Estimates, from a fitted model

For each compound: ML-estimated fundamental gap [eV]; ML-estimated volume per atom V₀ [Å³]
FeSiN<sub>2</sub>: 2.0, 10.4
SnH<sub>2</sub>Br<sub>4</sub>N<sub>2</sub>O: 2.6, 22
tetragonal CuTl<sub>2</sub>Br<sub>4</sub> (P4/mmm): 1.6, 31
Ba<sub>2</sub>Sb<sub>2</sub>Se<sub>3</sub>O<sub>2</sub>: 1.7, 26
BrCl2CsZn: 5.7, 32
Al0.85Ga0.15P0.4Sb0.6: 1.6, 25
Tl<sub>3</sub>BaB<sub>7</sub>S<sub>16</sub>: 2.5, 21
Mg<sub>0.43</sub>Mn<sub>0.57</sub>GeN<sub>2</sub>: 2.7, 11.9
PbTe<sub>0.78</sub>Se<sub>0.22</sub>: 0.25, 32
InHfNa<sub>5</sub>SiTe<sub>8</sub>: 1.3, 31
MgCr2As2S9: 1.4, 22
CsInSn<sub>2</sub>S<sub>5.7</sub>As<sub>0.3</sub>: 2.3, 27
Zn<sub>0.04</sub>Cd<sub>0.96</sub>Se: 1.8, 28
Cu1.8Ni0.2O: 2.4, 12.5
Mg<sub>2</sub>Si<sub>0.85</sub>Sn<sub>0.15</sub>: 0.68, 22
Li2SiCl6: 6.8, 22
NaCeSe3: 1.6, 27
DyCsTe<sub>2</sub>: 2.3, 39
Ca<sub>2</sub>PF: 2.2, 21
LaY2Br0.15O4F0.85: 5.7, 15.2
CsCaInBr6: 4.0, 37
O<sub>0.03</sub>N<sub>0.97</sub>: 6.5, 18.7
MgAgN3O9: 3.7, 13.0
Cd<sub>2</sub>Sn<sub>0.25</sub>Ti<sub>0.75</sub>O<sub>4</sub>: 3.2, 12.3